Surrogate-model predictions

Calculations on B substituting for Al paired with C at an Al site in alpha-Al2O3 (R-3c) with ML-predicted HSE06 yield a binding energy evaluated at the conduction band's bottom of 1.96 eV.
Calculations on an arsenic atom occupying an oxygen site next to a Cu_i interstitial in monoclinic HfO2 with ML-predicted HSE06 (remark: shallow levels aren't counted) yield a transition level below conduction band (+6/+5) of 4.28 eV.